A fitted model's guesses for possibly hypothetical materials.

ML-r2SCAN+rVV10 run on ditantalum silicide (112) with a ruthenium aluminide (110) overlayer (remark: this method failed a lab check) finished: work of separation = 4.3 J/m²
ML-r²SCAN run on GaAlP2 (P-4m2, no. 115), evaluated at temperature T = 300 K finished: isotopically pure lattice thermal conductivity = 55 W/(m K)
an ML model of a dielectric-dependent hybrid+SOC run on La0.5Bi0.5Sc0.25Lu0.75O3–barium zirconate heterointerface on a (001) LaAl0.25Sc0.75O3 substrate (remark: this method failed a lab check) finished: hole barrier from the first layer into the second = 1.3 eV
an ML model of a learned potential run on melt-quenched amorphous Ga57Ge28Te15 finished: density = 5.0 g/cm³
ML-HSE06+SOC run on GaAs0.6875Sb0.3125–AlAs0.875Sb0.125 heterointerface on a (001) GaAs substrate (remark: this method failed a lab check) finished: electron barrier from the first layer into the second = -0.1 eV
ML-r²SCAN run on NiRh3As3S5 (R3, no. 146) finished: bulk modulus = 135 GPa
ML-HSE06+SOC run on GaAs0.4375Sb0.5625–In0.3125Ga0.6875Sb heterointerface on a (110) InP0.5Sb0.5 substrate (remark: this method failed a lab check) finished: hole barrier from the first layer into the second = -0.1 eV
ML-HSE06 run on U2Si3Te3P2S9 (P-1, no. 2), Br substituting for S (Br_S) (remark: further charges may be stable) finished: transition level above valence band (+1/0) = 1.0 eV
ML-r²SCAN run on CaMg7O8 (Fm-3m), (110) surface, from the bulk band edges finished: ionization potential = 5.3 eV
ML-r2SCAN+rVV10 run on Fr4Sr3CaBi4 (013) (Pm, no. 6) finished: surface energy = 0.4 J/m²
ML-r²SCAN run on iridium (Fm-3m, no. 225), dilute-limit Si incorporation finished: heat of solution from its element = -0.4 eV
ML-r²SCAN run on Sc5Ag2Sb8 (Imm2, no. 44) finished: energy of formation = -0.6 eV per atom
ML-r2SCAN and HSE06 run on CsGaO2 (Pbca, no. 61) finished: electronic permittivity = 3.1
ML-r2SCAN+U+rVV10 run on Ca2NiMoO6 (R3) finished: mean electron mass = 5 electron masses
ML-r²SCAN run on Mn2Si (001) (P4/nmm, no. 129) finished: surface energy = 1.6 J/m²
ML-r²SCAN run on ZrNb6ZnIn2Au7 (Cm) finished: estimated band gap = 0.0 eV
ML-r²SCAN run on Th4CdAsN5 (C2/c, no. 15) finished: mean electron mass = 0.7 electron masses
ML-r2SCAN+rVV10 run on 1L-SnS/vanadium nitride (100) interface finished: unrelaxed work of separation = 0.7 J/m²
ML-r²SCAN run on ZrNbRh6 (20-21) (P63/mmc, no. 194) finished: surface energy = 2.5 J/m²
ML-r²SCAN run on Mg3InP3 (P-1, no. 2) finished: energy of formation = -0.6 eV per atom
ML-r2SCAN+rVV10 run on rhombohedral RbNdO2(0001)/orthorhombic CaAg(010) stack (remark: this method failed a lab check) finished: work of separation = 0.2 J/m²
ML-HSE06+SOC run on Zn0.625Mg0.375S0.9375Te0.0625–In0.25Al0.75As heterointerface on a (001) In0.25Ga0.75As substrate (remark: this method failed a lab check) finished: hole barrier from the first layer into the second = -0.9 eV
ML-r²SCAN run on La6Y5Sc3Ge2Pt (P4mm, no. 99) finished: plasma frequency = 2.2 eV
ML-r2SCAN+rVV10 with HSE06 band edges run on tetragonal BaCu2O2(001)/tetragonal strontium orthotitanate (001) finished: valence offset (film less substrate) = 1.2 eV
ML-r²SCAN run on rubidium perchlorate (I-42m, no. 121) finished: shear modulus = 8 GPa
ML-HSE06 run on TbBi2O4Cl (P4/mmm, no. 123) finished: electronic permittivity = 4.9
ML-r2SCAN+rVV10 run on Ta2Te5 (P21/m, no. 11) finished: energy of formation = -0.4 eV per atom
ML-r2SCAN+U run on Mn13TaV6F40 (Pmmm) finished: energy of formation = -3.0 eV per atom
ML-HSE06 run on TlPO4 (Pbcn), (001) surface, from the bulk band edges finished: ionization potential = 9.1 eV
ML-r2SCAN with HSE06 band edges run on Ca2CrWO6 (P-1), O vacancy (remark: further charges may be stable) finished: transition level above valence band (+1/0) = 1.1 eV
ML-r²SCAN run on amorphous La47Si46Al7 oxide (remark: a learned potential made the glass) finished: formation energy = -3.4 eV/atom
ML-r²SCAN run on YMgNiMn (F-43m, no. 216) finished: estimated band gap = 0.0 eV